# Machine-learning estimates for known or invented materials (not simulated directly)

Compound  Space group  Case  Method  Remark  Result
Si2N5  Pna21, no. 33  -  ML-r2SCAN  without LO-TO splitting  ω_max(Γ) 1901 cm-1
Cr4SeO5  C2, no. 5  -  ML-r2SCAN+rVV10  -  elastic shear modulus 78 GPa
Ga2TeSe4  I4/m, no. 87  at 300 kelvin  ML-r2SCAN+rVV10  -  kL (no isotope scattering) 4.7 W m⁻¹ K⁻¹
interface of SrHf0.5Ti0.5O3 with LaSc0.5Lu0.5O3, strained to Ba0.5Pb0.5Sn0.5Ti0.5O3 (001)  -  -  an ML model of a dielectric-dependent hybrid with spin–orbit coupling  this method failed a lab check  valence-band edge of the first layer above that of the second layer -0.46 eV
Ca(001) deposited on B-ended MoB2(0001)  -  -  ML-r2SCAN+rVV10  this method failed a lab check  W_sep 2.99 J/m²
non-crystalline (TeO2)0.85(MgO)0.15  -  -  ML-r2SCAN  a learned potential made the glass  zero-frequency dielectric constant 20.2
SrSn0.25Ti0.75O3/K0.5Ag0.5Ta0.75Sb0.25O3 on NdGaO3(001)  -  -  an ML model of a dielectric-dependent hybrid with spin–orbit coupling  this method failed a lab check  valence-band edge of the first layer above that of the second layer -0.16 eV
interface of InAlP (In fraction 0.375) with In0.0625Al0.9375As0.0625Sb0.9375, strained to Ge (110)  -  -  ML-HSE06 with spin–orbit coupling  this method failed a lab check  valence-band edge of the first layer above that of the second layer -1.56 eV